compound & space group & method & Debye temperature [K] \\
\hline
cubic Mg3Ni6Bi5 & I-43d & ML-r²SCAN & 212 \\